Machine-learning estimates, not calculations

Sb (0001) grown on Hf₅Si₃ (101̄1) | ML-predicted r2SCAN+rVV10 | work of separation 1.99 J/m²
Pna21 MgSiN2(010) on Pnma GdAlO3(100) | ML-predicted r2SCAN+rVV10 | work of separation 2.12 J/m²
Mn₂Au (110) grown on Co₂B (110) | ML-predicted r2SCAN+rVV10 | work of separation 3.38 J/m²
Pm-3m NbIr3(100) on Pnma LaScO3(001) | ML-predicted r2SCAN+rVV10 (remark: this method failed a lab check: work of separation) | work of separation 2.22 J/m²
SrPd₂ (111) grown on SrHg (111) | ML-predicted r2SCAN+rVV10 | work of separation 1.97 J/m²
Im-3m W(100) on P21/m Zn3Mo2O9(101) | ML-predicted r2SCAN+rVV10 (remark: this method failed a lab check: work of separation) | work of separation 2.53 J/m²
Bi (0001) grown on Mg₄Ta₂O₉ (0001) | ML-predicted r2SCAN+rVV10 (remark: this method failed a lab check: work of separation) | work of separation 0.42 J/m²
Ti₆O (0001) grown on LuS (100) | ML-predicted r2SCAN+rVV10 | work of separation 2.28 J/m²
Li (110) bonded to NiSi₂ (111) | ML-predicted r2SCAN+rVV10 (remark: this method has passed no lab check, and failed one on pairs that react) | work of separation 2.22 J/m²
YAg (100) grown on Pt₂Te₃ (0001) | ML-predicted r2SCAN+rVV10 | work of separation 2.19 J/m²
Mo₂N (101) grown on KI (100) | ML-predicted r2SCAN+rVV10 (remark: this method failed a lab check: work of separation) | work of separation 0.49 J/m²
P4/mmm FeNi(101) on Fm-3m Rb2Te(110) | ML-predicted r2SCAN+rVV10 (remark: this method failed a lab check: work of separation) | work of separation 0.8 J/m²
Ti₂O₃ (112̄0) grown on RbAgO (110) | ML-predicted r2SCAN+rVV10 (remark: this method failed a lab check: work of separation) | work of separation 0.44 J/m²
Na (110) bonded to LaGaO₃ (010) | ML-predicted r2SCAN+rVV10 (remark: this method failed a lab check: a work of adhesion's change between two substrates) | work of separation 2.25 J/m²
Li (110) grown on Al₄CO₄ (010) | ML-predicted r2SCAN+rVV10 (remark: this method failed a lab check: work of separation) | work of separation 1.14 J/m²
Sr(001) on Nb2O5(100) (B-type pentoxide structure) | ML-predicted r2SCAN+rVV10 (remark: this method failed a lab check: a work of adhesion's change between two substrates) | work of separation 1.86 J/m²
Ir₂Si (001) grown on ZrTe (101̄0) | ML-predicted r2SCAN+rVV10 | work of separation 1.52 J/m²
K₂Se₃ (110) grown on CaCrO₄ (100) | ML-predicted r2SCAN+rVV10 | work of separation 0.47 J/m²
NbGe₂ (0001) grown on NbO (100) | ML-predicted r2SCAN+rVV10 | work of separation 3.7 J/m²
I4/m Nb5Se4(110) on Im-3m Fe(111) | ML-predicted r2SCAN+rVV10 | work of separation 2.12 J/m²
Ti (101̄0) grown on OsSb₂ (010) | ML-predicted r2SCAN+rVV10 (remark: this method failed a lab check: work of separation) | work of separation 3.34 J/m²
Ba₅Nb₄O₁₅ (0001) grown on CsCl (110) | ML-predicted r2SCAN+rVV10 | work of separation 0.44 J/m²
Fm-3m Cu(111) on P-3m1 Li2CeP2(0001) | ML-predicted r2SCAN+rVV10 (remark: this method failed a lab check: work of separation) | work of separation 1.29 J/m²
Al (111) bonded to RuO₂ (110) | ML-predicted r2SCAN+rVV10 (remark: this method has passed no lab check, and failed one on pairs that react) | work of separation 3.48 J/m²